Cmce CoGe<sub>2</sub>(111) on a Pa-3 SrN<sub>2</sub>O<sub>6</sub>(100) substrate by ML-r2SCAN+rVV10 with HSE06 band edges (remark: this method failed a lab check) => n-type barrier height 1.08 eV